cubic SrO(100)/monoclinic LaTaO$_4$(001) heterostructure
functional: ML-r²SCAN+rVV10 with HSE06 band edges
electron barrier from the substrate into the film: 0.39 eV